Estimated by a model fitted to DFT

a film of I-4m2 KGa3(112) on P3121 BaZnO2(01-12) was studied in ML-estimated r2SCAN+rVV10, where its interfacial work of separation equals 0.86 J/m^2.
Within ML-estimated r2SCAN+rVV10, Mg(0001) on top of B-ended ScB2(0001) (remark: this method has passed no lab check, and failed one on pairs that react) is found to have an interfacial work of separation of 4.07 J/m^2.